Approximate values from a learned model for real and hypothetical materials (not simulated directly).

Compound & Space group & Theory & Remark & Result \\
\hline
PrSeO$_3$ & #62 & ML-HSE06 & 4f levels left out & predicted bandgap energy 4.04 eV \\
ScRh contact to 3C-SiC(100) & - & ML-r2SCAN & - & specific interfacial energy 1.32 J m-2 \\
Pt$_2$Si$_3$(10$\bar{1}$0) on top of Hf$_3$AlN(001), lattice match 2 & - & ML-r2SCAN+rVV10 & this method failed a lab check & work of separation 3.17 J m-2 \\
P-3m1 BaMg2As2(10-11) on I-42d CuInSe2(103) & - & ML-r2SCAN+rVV10 with HSE06 band edges & - & band offset VBM(BaMg$_2$As$_2$) − VBM(CuInSe$_2$) 0.19 eV \\
Mn$_3$GaC & #221 & ML-r2SCAN & - & resistivity ρ at 300 K 58 uOhm cm \\
Li$_4$WO$_5$ & #2 & ML-r2SCAN & - & hole effective mass m$_h$* 4.4 m_e \\
crystalline Zr/a-Al$_2$O$_3$ gate stack & - & ML-r2SCAN & a learned potential made the glass; this method failed a lab check & effective workfunction Φ$_{eff}$ 3.63 eV \\
Sr contact to diamond(111) & - & ML-r2SCAN & - & specific interfacial energy 3.20 J m-2 \\